ML-r²SCAN predicts that As4ON6 (Pnnm) has an index of refraction of 2.12.
ML-r2SCAN + SOC gives MgIn2N2 (R-3m) a valence-band spin splitting of 0.00 meV.
ML-r2SCAN+rVV10 gives MgI2 (Pbca) a maximum phonon gap of 40 cm⁻¹.
ML-r²SCAN predicts that Ba6Pt2AuN (R3) has a TD of 125 K.
ML-r²SCAN gives Cu6ZnSn (P-1) a r.m.s. Fermi speed of 10.0 ×10⁵ m/s.
ML-r²SCAN gives BeCdSn2As4 (I-4) a Poisson's ratio (μ) of 0.265.
ML-r²SCAN predicts that TaMo2Rh9 (P4/mmm) has a reflectance at a wavelength of 450 nm of 69.6 %.
ML-r²SCAN predicts that NiHF (Pmn21) has an energy separation between the two lowest conduction bands of 0.20 eV.
ML-r2SCAN + SOC predicts that C10H6Cl3NO2S (P-1) has a spin-splitting strength α in the conduction band of 0.0000 eV Å.
ML-r²SCAN predicts that VMnAu2 (P4/mmm) has an interband part of Im ε(ω) at a photon energy of 1 eV of 28.8.
ML-r2SCAN+rVV10 predicts that CuAsSe2 (Cmc21) has a ρ_calc of 5.43 g/cm3.
ML-r2SCAN+rVV10 gives the ε-GaSe(0001)/tetragonal CdSiAs2(110) interface a shortest nearest-neighbour distance across the interface of 3.56 Å.
ML-r²SCAN gives HfTh2P3N9 (P2/c) an energy separation between the two lowest conduction bands of 0.10 eV.
ML-r²SCAN gives BaRhMoO6 (P312) (at 300 K) a percentage contribution of tunneling to thermal conductivity of 9.6.
ML-r2SCAN + SOC gives Sr2Na2TeSF2 (P4mm) a band gap Eg including spin-orbit coupling (r2SCAN) of 2.74 eV.
ML-r²SCAN predicts that Mn3Pd3PbSe5O23 (P-31c) has a Fröhlich coupling constant α for holes of 5.2.